According to ML-DFT (r2SCAN), Al₃Mg (P4/mmm) has a σ_abs/V for a small spherical nanoparticle in water at λ = 400–700 nm of 3.3 μm²/μm³. At the ML-DFT (r2SCAN) level, NbRh₄Zr₄ (I4/m) shows a σ_abs/V for a small spherical nanoparticle in water at λ = 400–700 nm of 13 μm²/μm³. At the ML-DFT (r2SCAN) level, CoZn₂ (I4₁/amd) shows a σ_abs/V for a small spherical nanoparticle in water at λ = 400–700 nm of 14 μm²/μm³. According to ML-DFT (r2SCAN), AsNi₂Pd₆ (Im-3m) has a σ_abs/V for a small spherical nanoparticle in water at λ = 400–700 nm of 17 μm²/μm³. According to ML-DFT (r2SCAN), B₂Nb₃S (P6₃/mmc) has a σ_abs/V for a small spherical nanoparticle in water at λ = 400–700 nm of 13 μm²/μm³. According to ML-DFT (r2SCAN), Al₃Ba₂Ge (Pmm2) has a σ_abs/V for a small spherical nanoparticle in water at λ = 400–700 nm of 13 μm²/μm³. At the ML-DFT (r2SCAN) level, CaCu₈Sb₃ (P3m1) shows a σ_abs/V for a small spherical nanoparticle in water at λ = 400–700 nm of 13 μm²/μm³. At the ML-DFT (r2SCAN) level, MgRu2Ga2B (P4/mmm) shows a σ_abs/V for a small spherical nanoparticle in water at λ = 400–700 nm of 14 μm²/μm³. At the ML-DFT (r2SCAN) level, Ag₃CuGaLa₂ (P3) shows a σ_abs/V for a small spherical nanoparticle in water at λ = 400–700 nm of 24 μm²/μm³. According to ML-DFT (r2SCAN), Ag₆La₄Pd₅Zn₂₇ (P3m1) has a σ_abs/V for a small spherical nanoparticle in water at λ = 400–700 nm of 17 μm²/μm³. According to ML-DFT (r2SCAN), Co₂Ga₂La₇ (Cmmm) has a σ_abs/V for a small spherical nanoparticle in water at λ = 400–700 nm of 15 μm²/μm³. At the ML-DFT (r2SCAN) level, LaPdRhSr (Amm2) shows a σ_abs/V for a small spherical nanoparticle in water at λ = 400–700 nm of 16 μm²/μm³. According to ML-DFT (r2SCAN), ordered Zr₀.₅Ti₂.₅V₂ (P4/mmm) has a σ_abs/V for a small spherical nanoparticle in water at λ = 400–700 nm of 12 μm²/μm³. At the ML-DFT (r2SCAN) level, AgBaCu₂Zn₂ (P-3m1) shows a σ_abs/V for a small spherical nanoparticle in water at λ = 400–700 nm of 26 μm²/μm³. At the ML-DFT (r2SCAN) level, In₉La₈Pd₂Rh₆Sc₄ (P1) shows a σ_abs/V for a small spherical nanoparticle in water at λ = 400–700 nm of 16 μm²/μm³. At the ML-r2SCAN+rVV10 level, Ag₂BaLaSb₂ (P-3m1) shows a σ_abs/V for a small spherical nanoparticle in water at λ = 400–700 nm of 14 μm²/μm³. At the ML-DFT (r2SCAN) level, AuCoNb₄TaV (Cm) shows a σ_abs/V for a small spherical nanoparticle in water at λ = 400–700 nm of 11 μm²/μm³. At the ML-DFT (r2SCAN) level, As₃CoMn₂ (P-3m1) shows a σ_abs/V for a small spherical nanoparticle in water at λ = 400–700 nm of 18 μm²/μm³. At the ML-DFT (r2SCAN) level, GeP₃Pd₄Y₂ (P-4m2) shows a σ_abs/V for a small spherical nanoparticle in water at λ = 400–700 nm of 18 μm²/μm³. According to ML-DFT (r2SCAN), Al₃Ta₅ (C2/m) has a σ_abs/V for a small spherical nanoparticle in water at λ = 400–700 nm of 12 μm²/μm³. According to ML-DFT (r2SCAN), Ge₃Sc₁₂Se₇Ta₂ (Cmcm) has a σ_abs/V for a small spherical nanoparticle in water at λ = 400–700 nm of 18 μm²/μm³. According to ML-DFT (r2SCAN), BaCaHf₄Sc₄W₂ (P1) has a σ_abs/V for a small spherical nanoparticle in water at λ = 400–700 nm of 17 μm²/μm³. According to ML-DFT (r2SCAN), Tc4Os3Al (C2/m) has a σ_abs/V for a small spherical nanoparticle in water at λ = 400–700 nm of 7.5 μm²/μm³. At the ML-DFT (r2SCAN) level, CaMg₆Y (Amm2) shows a σ_abs/V for a small spherical nanoparticle in water at λ = 400–700 nm of 25 μm²/μm³.